Approximate values from a learned model.

According to ML-r2SCAN+rVV10, a neutral tellurium vacancy in orthorhombic ZrSnTe₃ in No. 62 (μ_Te at the Te-rich limit) has an energy of formation of 2.18 eV.
At the ML-r2SCAN+rVV10 level, a (102) slab of tetragonal Cs₄HfTe₄ in No. 121 shows an ionization potential of 3.86 eV.
At the ML-r2SCAN+rVV10 with HSE06 band edges level, Mg on In's site in In2SeS2 in I41md (in the growth that favours it most) (remark: further charges may be stable) shows a formation energy for EF in the middle of the band gap of 0.91 eV.
At the ML-r2SCAN+rVV10 level, a-(HfO₂)₀.₅₆₄(SrO)₀.₂₂₃(SiO₂)₀.₁₄₉(P₂O₅)₀.₀₆₄ (remark: a learned potential made the glass) shows a ΔE_form of -3.42 eV atom⁻¹.